# Predictions of a model fitted to DFT for possibly hypothetical materials

tetragonal K<sub>2</sub>RaTa<sub>2</sub>O<sub>7</sub> (No. 139) was studied in ML-r2SCAN, where its band gap E<sub>g</sub> neglecting spin-orbit coupling (r2SCAN) equals 2.55 eV.

monoclinic PbBi(AgF<sub>4</sub>)F<sub>6</sub> (No. 14) was studied in ML-r2SCAN, where its band gap E<sub>g</sub> neglecting spin-orbit coupling (r2SCAN) equals 0.96 eV.

Within ML-r2SCAN, monoclinic K<sub>3</sub>Ca<sub>2</sub>TaS<sub>6</sub> (No. 12) is found to have a band gap E<sub>g</sub> neglecting spin-orbit coupling (r2SCAN) of 2.07 eV.

Within ML-r2SCAN, triclinic C<sub>13</sub>H<sub>15</sub>GaN<sub>2</sub> (No. 2) is found to have a band gap E<sub>g</sub> neglecting spin-orbit coupling (r2SCAN) of 2.42 eV.

TlMn3AuTe4 (Ima2) was studied in ML-r2SCAN, where its band gap E<sub>g</sub> neglecting spin-orbit coupling (r2SCAN) equals 1.33 eV.

Within ML-r2SCAN, CsYMgBr6 (P-31c) is found to have a band gap E<sub>g</sub> neglecting spin-orbit coupling (r2SCAN) of 4.92 eV.

Within ML-r2SCAN, rhombohedral CsRbGa<sub>2</sub>I<sub>8</sub> (No. 148) is found to have a band gap E<sub>g</sub> neglecting spin-orbit coupling (r2SCAN) of 3.23 eV.

Within ML-r2SCAN, YTi3Co2Sb3S18 (P21) is found to have a band gap E<sub>g</sub> neglecting spin-orbit coupling (r2SCAN) of 0.64 eV.

CaLa2TbH11 (Cm) was studied in ML-r2SCAN (remark: 4f levels left out), where its band gap E<sub>g</sub> neglecting spin-orbit coupling (r2SCAN) equals 1.50 eV.

monoclinic Os(NH<sub>3</sub>)<sub>4</sub>(NO)I<sub>3</sub> (No. 4) was studied in ML-r2SCAN, where its band gap E<sub>g</sub> neglecting spin-orbit coupling (r2SCAN) equals 1.81 eV.

Within ML-r2SCAN, triclinic C<sub>28</sub>H<sub>46</sub>Li<sub>2</sub>Sb<sub>4</sub> (No. 2) is found to have a band gap E<sub>g</sub> neglecting spin-orbit coupling (r2SCAN) of 2.92 eV.

Within ML-r2SCAN, Rb3AgTe2 (P21/c) is found to have a band gap E<sub>g</sub> neglecting spin-orbit coupling (r2SCAN) of 2.27 eV.

rhombohedral Ba<sub>6</sub>FeAl(BO<sub>3</sub>)<sub>6</sub> (No. 148) was studied in ML-r2SCAN, where its band gap E<sub>g</sub> neglecting spin-orbit coupling (r2SCAN) equals 2.18 eV.

Within ML-r2SCAN, trigonal WHf<sub>2</sub>S<sub>6</sub> (No. 156) is found to have a band gap E<sub>g</sub> neglecting spin-orbit coupling (r2SCAN) of 0.53 eV.

monoclinic Cs<sub>2</sub>ScGeBiS<sub>5</sub> (No. 10) was studied in ML-r2SCAN, where its band gap E<sub>g</sub> neglecting spin-orbit coupling (r2SCAN) equals 1.33 eV.

Within ML-r2SCAN, monoclinic KAgTa<sub>2</sub>Si<sub>4</sub>O<sub>14</sub> (No. 4) is found to have a band gap E<sub>g</sub> neglecting spin-orbit coupling (r2SCAN) of 3.76 eV.